Estimates for ideal, clean interfaces

At the estimated r²SCAN+rVV10 level, P6/mmm HfB2(0001) on P63mc BeO(0001)A (remark: this method failed a lab check: work of separation) shows a work of interfacial separation of 3.44 J/m^2.